## CdZnS2 in Pna21, Li on Cd's site
ML-HSE06 results
remark: further charges may be stable
(0/−) level relative to the valence band maximum: 0.23 eV

## monoclinic sodium yttrium oxide in C2/c, V_{O} defect
ML-DD-RSH-CAM results
remark: further charges may be stable
(0/−) level relative to the valence band maximum: 7.03 eV

## BN in P63/mmc, Cd on B's site
ML-r2SCAN results
remark: further charges may be stable
(0/−) level relative to the valence band maximum: 2.17 eV

## CaMg3(GeO3)4 in R32, C on O's site
ML-HSE06 results
remark: further charges may be stable
(0/−) level relative to the valence band maximum: 3.29 eV

## brownmillerite-type C2A, Li_{Ca} defect
ML-r2SCAN with HSE06 band edges results
remark: further charges may be stable
(0/−) level relative to the valence band maximum: 0.98 eV

## PtAs2 in Pa-3, Ge on As's site
ML-r2SCAN with HSE06 band edges results
remark: further charges may be stable
(0/−) level relative to the valence band maximum: 0.00 eV

## hexagonal aluminium antimonide in P6₃mc, C_{Sb} defect
ML-HSE06 results
remark: further charges may be stable
(0/−) level relative to the valence band maximum: 0.05 eV

## orthorhombic CuMgVO₄ in Cmcm, Fe_{Mg} defect
ML-r2SCAN with HSE06 band edges results
remark: further charges may be stable
(0/−) level relative to the valence band maximum: 2.37 eV

## LiNbO3 in R-3, Br on O's site
ML-HSE06 results
remark: further charges may be stable
(0/−) level relative to the valence band maximum: 4.34 eV

## tetragonal Ag₃YAl₂Se₆ in I4̄, V_{Al} defect
ML-r2SCAN+rVV10 with HSE06 band edges results
remark: further charges may be stable
(0/−) level relative to the valence band maximum: 0.74 eV

## tetragonal lithium tetrahydroborate in P4̄2₁m, Be_{B} defect
ML-r2SCAN with HSE06 band edges results
remark: further charges may be stable
(0/−) level relative to the valence band maximum: 3.02 eV

## CdB2GeAs4 in I-42m, As vacancy
ML-r2SCAN+rVV10 with HSE06 band edges results
remark: further charges may be stable
(0/−) level relative to the valence band maximum: 0.21 eV

## tetragonal AgAuGa₂S₄ in I4̄, Ag_{S} defect
ML-HSE06 results
remark: further charges may be stable
(0/−) level relative to the valence band maximum: 1.43 eV

## trigonal strontium metaantimonate in P3̄1m, V_{O} defect
ML-DD-RSH-CAM results
remark: further charges may be stable
(0/−) level relative to the valence band maximum: 6.24 eV

## Ga3AlO6 in P-1, In on Al's site
ML-HSE06 results
remark: further charges may be stable
(0/−) level relative to the valence band maximum: 5.02 eV

## Ba5Sb4 in Cmce, In on Sb's site
ML-r2SCAN+rVV10 with HSE06 band edges results
remark: further charges may be stable
(0/−) level relative to the valence band maximum: 0.30 eV

## orthorhombic zinc dichloride in Ibam, V_{Cl} defect
ML-r2SCAN+rVV10 with HSE06 band edges results
remark: further charges may be stable
(0/−) level relative to the valence band maximum: 3.95 eV

## cubic zinc telluride in F4̄3m, N_{Te} defect
ML-HSE06 results
remark: further charges may be stable
(0/−) level relative to the valence band maximum: 0.08 eV

## MgBeSn2As4 in I-4, C on As's site
ML-DD-RSH-CAM results
remark: further charges may be stable
(0/−) level relative to the valence band maximum: 0.02 eV

## Ba2LaAg5Te6 in C2/m, Ag on Ba's site
ML-HSE06 results
remark: further charges may be stable
(0/−) level relative to the valence band maximum: 0.00 eV

## cubic NaGaCr₄S₈ in F4̄3m, Ga_{Cr} defect
ML-r2SCAN with HSE06 band edges results
remark: further charges may be stable
(0/−) level relative to the valence band maximum: 2.00 eV

## LiIn2Ga3Se7 in I-42d, Li vacancy
ML-HSE06 results
remark: further charges may be stable
(0/−) level relative to the valence band maximum: 0.33 eV

## tetragonal Ag₂GaYTe₄ in I4̄, Mg_{Ga} defect
ML-HSE06 results
remark: further charges may be stable
(0/−) level relative to the valence band maximum: 0.05 eV

## Ca4Si2O7F2 in P21/c, Li on Ca's site
ML-r2SCAN with HSE06 band edges results
remark: further charges may be stable
(0/−) level relative to the valence band maximum: 1.61 eV